Formula; Space group; Theory; Remark; Result
amorphous Ga14Ge20Sb17Se49; -; ML-r2SCAN+D3; a learned potential made the glass; estimated E_gap (excl. tail states) 1.4 eV
AlBiPb2O7; Pm; ML-HSE06 hybrid DFT; -; electronic part of the relative permittivity (εel) 5.4
Cu2BeSiTe4; Pc; ML-r2SCAN and HSE06; -; electronic part of the relative permittivity (εel) 9
At2H14C15Cl8; Cmm2; ML-r2SCAN+rVV10; -; formation energy from the elements -0.2 eV/atom